These calculated values have been blurred a little, so none is exact

When the V_Ga defect and one Ge atom in place of a host Ga atom side by side in monoclinic Ga2O3 is calculated with approximate HSE06 (remark: v_Ga can rearrange into a lower defect), the binding energy (positive if they attract) (Fermi level at the conduction band's bottom) is 1.74 eV.

We ran approximate HSE06 on Zr replacing a Hf atom next to a H interstitial in monoclinic HfO2 and found that its binding energy (positive if they attract) (Fermi level at mid-gap) is -0.22 eV.

We ran approximate HSE06 on the first-neighbour pair formed by Au substituting for Si and one Ga atom in place of a host Si atom in silicon (remark: at or just beyond a band edge in HSE06) and found that its depth of the +2/+1 level below the CBM is 1.43 eV.

When a complex of Ca in place of one Al atom and Mg on the Al site in wurtzite AlN in P63mc is calculated with approximate HSE06, the binding energy of the neutral pair is 0.47 eV.